Estimates from a network trained on simulations for materials that may not exist (not calculations):

| crystal | space group | case | method | remark | result |
|---|---|---|---|---|---|
| Mn5Al8 | R3m | - | ML-r2SCAN | - | plasma frequency 1.73 eV |
| Ba4Pb3IrO12 | R-3c | - | ML-HSE06 | - | estimated band gap 0.73 eV |
| a-Ga₀.₈Si₀.₂O₁.₁₆N₀.₂₉ on GaAs | - | - | ML-r²SCAN with hybrid band edges | a learned potential made the glass; this method failed a lab check | electron barrier 0.34 eV |
| Bi3Ni6Mg5 | Immm | (031) surface | ML-r²SCAN+rVV10 | - | work function 3.93 eV |
| YNiSi₂ | Cmcm | - | ML-r2SCAN | - | resistivity at 300 K 17.8 μΩ cm |
| LiAlP₄Se₈ | P2₁/m | at 300 K | ML-r2SCAN | - | isotopically pure lattice thermal conductivity 1.10 W/(m K) |
| TbTiVN₄ | P4₁22 | - | ML-HSE06 | 4f levels left out | estimated band gap 1.34 eV |
| (NH4)2(H3PO4)(CrO4) | Pc | - | ML-r²SCAN+rVV10 | - | shear modulus 16.2 GPa |
| Zn₁₅Ga₅Co₁₆Ru₄(101̄2) surface | P3̄m1 | - | ML-r2SCAN | - | work function 4.57 eV |
| Sb(0001) on Hf-ended SrHfO3(101) (orthorhombic perovskite structure) | - | - | ML-r²SCAN+rVV10 | this method failed a lab check | work of separation 0.44 J/m² |
| non-crystalline Ge₄₄Se₅₁S₅ | - | - | ML-r²SCAN+rVV10 | a learned potential made the glass | formation energy -0.16 eV/atom |
| VTi3S6 | I41/amd | - | ML-r2SCAN | - | shear modulus 52 GPa |